crystal & theory & remark & predicted Tauc gap [eV] \\
\hline
amorphous silver-boron-sulfur (8 at.% Ag, 24 at.% B and 68 at.% S) & ML-r2SCAN with HSE06's shift & a learned potential made the glass; this method failed a lab check & 2.3 \\
a-B$_{13.5}$Si$_{12.8}$Ge$_{9.3}$O$_{64.4}$ & ML-r2SCAN with HSE06's shift & a learned potential made the glass; this method failed a lab check & 6.2 \\
a-Zr$_{21}$Hf$_{6.7}$Ti$_{5.7}$O$_{66.7}$ & ML-r2SCAN with HSE06's shift & a learned potential made the glass; this method failed a lab check & 4.4 \\
a-Si$_{23.6}$Ga$_{11.6}$O$_{64.7}$ & ML-r2SCAN with HSE06's shift & a learned potential made the glass; this method failed a lab check & 5.0 \\
amorphous germanium-tellurium-selenium (30 at.% Ge, 32 at.% Te and 38 at.% Se) & ML-r2SCAN with HSE06's shift & a learned potential made the glass; this method failed a lab check & 0.9 \\
a-Y$_{17}$Al$_{12.8}$Hf$_{11.6}$O$_{39.8}$N$_{18.7}$ & ML-r2SCAN with HSE06's shift & a learned potential made the glass; this method failed a lab check & 3.9 \\
amorphous germanium-tellurium-selenium (24 at.% Ge, 9 at.% Te and 67 at.% Se) & ML-r2SCAN with HSE06's shift & a learned potential made the glass; this method failed a lab check & 1.5 \\
a-Si$_{23.3}$La$_{8.5}$B$_{3.5}$O$_{64.7}$ & ML-r2SCAN with HSE06's shift & a learned potential made the glass; this method failed a lab check & 6.6 \\
a-Hf$_{29.4}$Mg$_{6.5}$Sr$_{4.9}$O$_{36.6}$N$_{22.5}$ & ML-r2SCAN with HSE06's shift & a learned potential made the glass; this method failed a lab check & 3.5 \\
a-Ti$_{14.9}$Ge$_{12.1}$Bi$_{7.6}$O$_{65.4}$ & ML-r2SCAN with HSE06's shift & a learned potential made the glass; this method failed a lab check & 4.1 \\
Ti$_{0.63}$Ta$_{0.37}$O$_x$ glass & ML-r2SCAN with HSE06's shift & a learned potential made the glass; this method failed a lab check & 4.2 \\
amorphous La69Si24Hf7 oxide & ML-r2SCAN with HSE06's shift & a learned potential made the glass; this method failed a lab check & 5.5 \\
a-Si$_{35.3}$Sr$_{3.1}$O$_{37.6}$N$_{24}$ & ML-r2SCAN with HSE06's shift & a learned potential made the glass; this method failed a lab check & 5.3 \\
a-B$_{40.2}$Ca$_{2.1}$O$_{48.5}$N$_{9.2}$ & ML-r2SCAN with HSE06's shift & a learned potential made the glass; this method failed a lab check & 5.9 \\
a-Y$_{20.8}$Al$_{19.2}$O$_{60}$ & ML-r2SCAN with HSE06's shift & a learned potential made the glass; this method failed a lab check & 5.6 \\
a-Al$_{19.4}$Bi$_{16.3}$Ta$_{3.1}$O$_{61.2}$ & ML-r2SCAN with HSE06's shift & a learned potential made the glass; this method failed a lab check & 3.8 \\